These calculated values have been blurred a little, so none is exact.

In the approximate HSE06 description of a Ge–N defect pair (Ge(Al)–N(O)) in sapphire (Al2O3) (remark: Ge_Al–N_O(+4) may not be converged), the metastable (4+/3+) thermodynamic transition level below the conduction band edge is 7.64 eV.
The approximate HSE06 prediction for the metastable (1+/0) thermodynamic transition level below the conduction band edge of a F–O defect pair (F(O)–O(i)) in α-Al2O3 (remark: the host may rearrange around F_O–O_i(+1); F_O–O_i(0) has rearranged away from the named sites) is 4.57 eV.
Question: For a Ca–vacancy defect pair (Ca(Y)–V(Y)) in cubic Y2O3 (remark: the host may rearrange around Ca_Y–v_Y(-1)), what is the metastable (1-/2-) thermodynamic transition level below the conduction band edge in approximate HSE06? Answer: about 2.7 eV.
When a F–vacancy defect pair (F(O)–V(Ti)) in rutile TiO2 (P42/mnm) (remark: sensitive to the host's soft mode; the host may rearrange around F_O–v_Ti(+1); the host may rearrange around F_O–v_Ti(0); F_O–v_Ti can rearrange into a lower defect) is treated with approximate HSE06, the metastable (1+/0) thermodynamic transition level below the conduction band edge is about 1.7 eV.
